A fitted model's guesses:

[ML-r²SCAN] Na1 O4 Rb1 Si1 (#82): energy of formation = -2.06 eV per atom
[ML-r²SCAN] YZr2C2 (Fddd): bulk modulus = 137 GPa
[ML-HSE06] Cl6 La1 Sn1 Tl1 (#163): electronic permittivity = 3.35
[ML-r²SCAN] Ga4 Ni3 Pt1 Ra3 (#47): plasma frequency = 2.81 eV
[ML-r²SCAN+U] SbNb2O6 (Amm2): bulk modulus = 154 GPa
[ML-r²SCAN+rVV10] Al(111) on TiN(110) (remark: this method failed a lab check): work of separation = 2.69 J/m²
[ML-HSE06] Li2BeCl4 (Pnma): predicted band gap = 7.72 eV
[ML-GGA-PBEsol] Co1 Cr1 Ir2 (#63): shear modulus = 186 GPa
[ML-r²SCAN] Ta (Im-3m), dilute Zr solute: heat of solution from its element = 0.67 eV
[ML-r²SCAN] Ag1 Pd2 Pt1 S4 (#84), neutral S monovacancy, S-rich: defect formation energy = 2.42 eV
[ML-r²SCAN with HSE06 band edges] VPd3 contact on ZnO(0001) (remark: this method failed a lab check): electron barrier = -0.58 eV
[ML-r²SCAN+rVV10 with HSE06 band edges] Ni(111)–GaTe monolayer interface (remark: this method failed a lab check): electron barrier = 0.70 eV